| Formula | Symmetry | Functional | Spectral reflectance R(λ) at 450 nm [%] |
|---|---|---|---|
| rhombohedral ScPd₄Zn₂Ge | R3̄m | ML-r2SCAN | 46.1 |
| tetragonal Y₉Cu₆Ir₈Rh₃ | I4/mmm | ML-r2SCAN | 52.3 |
| Ba2MgAgN | P4/mmm | ML-r2SCAN | 33.6 |
| orthorhombic Ca₅YTaZn₈Ga | Cmm2 | ML-r2SCAN | 55.2 |
| hexagonal ErZnGe | P6₃mc | ML-r2SCAN | 48.5 |
| Ir6Si2CO | P4/mmm | ML-r2SCAN | 52.0 |
| tetragonal MgPIn₆ | P4/mmm | ML-r2SCAN | 80.6 |
| orthorhombic Zr₃NiIr₂ZnAl₂ | Amm2 | ML-r2SCAN | 54.3 |
| monoclinic PdInGa₃ | P2₁/m | ML-r2SCAN | 75.0 |
| orthorhombic Mg₈InZn₂ | Immm | ML-r2SCAN | 82.8 |
| tetragonal La₂RuMo₃As₄ | P4̄m2 | ML-r2SCAN | 47.8 |
| tetragonal ordered TiSe₀.₈S₀.₂ | I4/mmm | ML-r2SCAN | 37.7 |
| hexagonal ordered Ba₀.₅Sr₀.₅Cu | P6₃mc | ML-r2SCAN+rVV10 | 43.0 |
| tetragonal Sr₄GeP | P4/mmm | ML-r2SCAN | 31.4 |
| trigonal Pt₃Te₂ | P3̄m1 | ML-r2SCAN | 57.0 |
| Hf4Nb4PN7 | P63/mmc | ML-r2SCAN | 55.3 |
| tetragonal PbRh₂Au | P4/mmm | ML-r2SCAN | 56.6 |
| hexagonal TiLi₂In | P6₃/mmc | ML-r2SCAN | 46.0 |
| cubic Th₈AsN₇ | Fm3̄m | ML-r2SCAN | 19.4 |
| tetragonal Zr₅ZnRh₂Au₃ | I4̄m2 | ML-r2SCAN | 46.4 |
| tetragonal TiNi₂In₂ | I4/mmm | ML-r2SCAN | 54.6 |
| monoclinic Y₂PdGeSi | C2/m | ML-r2SCAN | 43.9 |
| Zr2VCo | P4/mmm | ML-r2SCAN | 49.9 |
| tetragonal CuVNb₁₄ | P4₂/nmc | ML-r2SCAN | 56.5 |